Predictions of a model fitted to DFT (not calculations):

ML-r2SCAN run on MnIr2Zn (Fm-3m) finished: R at λ = 550 nm = 56 %
ML-r2SCAN run on MgGa4Sn3 (Cm) finished: R at λ = 550 nm = 80 %
ML-r2SCAN run on Zr6Nb4GaRh6 (Immm) finished: R at λ = 550 nm = 58 %
ML-r2SCAN run on TaNbHg3BiPPd (P21/m) finished: R at λ = 550 nm = 54 %
ML-r2SCAN run on Ta2In (P-62m) finished: R at λ = 550 nm = 54 %
ML-r2SCAN run on ZrAs4Nb5 (P4/mmm) finished: R at λ = 550 nm = 53 %
ML-r2SCAN run on VTiGe5 (Pnma) finished: R at λ = 550 nm = 56 %
ML-r2SCAN run on Sr3Cu2Ga9 (Immm) finished: R at λ = 550 nm = 62 %
ML-r2SCAN run on CaAl8Zn2Cr12Au3 (F-43m) finished: R at λ = 550 nm = 50 %
ML-r2SCAN run on Au2MoSn (P4/mmm) finished: R at λ = 550 nm = 55 %
ML-r2SCAN run on Sc7Zn2 (P-31m) finished: R at λ = 550 nm = 51 %
ML-r2SCAN run on Rh4Sn3Si (Pm) finished: R at λ = 550 nm = 53 %